Am4Al4S3O9 (R3); ML-DFT-r2SCAN; electron effective mass m* 10 m_0
Sr2MnMoO6 (I4/m); ML-r²SCAN+U; electron effective mass m* 1.5 m_0
ZnSn2F6 (C2/m); ML-r²SCAN+rVV10; electron effective mass m* 0.8 m_0
Hf6H17NO2P2 (P-1); ML-r²SCAN+rVV10; electron effective mass m* 1.6 m_0